ML-r2SCAN+rVV10 gives amorphous B70Mg26Si4 oxynitride with 20% N (remark: a learned potential made the glass) a Young's modulus of 73 GPa.